Properties predicted by machine learning (not calculations)

Crystal	Theory	Remark	Energy of formation from the elements [eV/atom]
amorphous iron-cobalt-tantalum-boron (58 at.% Fe, 16 at.% Co, 10 at.% Ta and 16 at.% B)	ML-DFT (r2SCAN)	a learned potential made the glass	0.03
amorphous titanium-nickel-cobalt (58 at.% Ti, 30 at.% Ni and 12 at.% Co)	ML-DFT (r2SCAN)	a learned potential made the glass	-0.20
amorphous silicon-antimony-tellurium (21 at.% Si, 31 at.% Sb and 48 at.% Te)	ML-r2SCAN+rVV10	a learned potential made the glass	0.06
amorphous germanium-selenium (57 at.% Ge and 43 at.% Se)	ML-r2SCAN+rVV10	a learned potential made the glass	-0.06
amorphous iron-sulfur (71 at.% Fe and 29 at.% S)	ML-DFT (r2SCAN)	a learned potential made the glass	-0.17
amorphous Zn44Al32Ni24 oxide	ML-r2SCAN+rVV10	a learned potential made the glass	-2.18
amorphous Al56In44 oxynitride with 6% N	ML-r2SCAN+rVV10	a learned potential made the glass	-2.46
amorphous Al23.8La11.3Hf4.3Si3.9O31.7N24.9	ML-r2SCAN+rVV10	a learned potential made the glass	-2.50
amorphous Si63La37 oxide	ML-r2SCAN+rVV10	a learned potential made the glass	-3.31
amorphous Cu51Si49 at 2.143 g/cm³	ML-r2SCAN+rVV10	a learned potential made the glass	0.21
amorphous tantalum-boron (79 at.% Ta and 21 at.% B)	ML-DFT (r2SCAN)	a learned potential made the glass	-0.07
amorphous Ti44La29Ta21Nb6 oxide	ML-r2SCAN+rVV10	a learned potential made the glass	-3.40
amorphous phosphorus-carbon-nitrogen (55 at.% P, 10 at.% C and 35 at.% N, density 2.855 g/cm³)	ML-r2SCAN+rVV10	a learned potential made the glass	-0.34
amorphous Ti58Ni42 oxide	ML-r2SCAN+rVV10	a learned potential made the glass	-2.76
amorphous Ti35.3Lu3.1O34.5N27.1	ML-r2SCAN+rVV10	a learned potential made the glass	-2.48
amorphous Si62B38 at 2.283 g/cm³	ML-r2SCAN+rVV10	a learned potential made the glass	0.32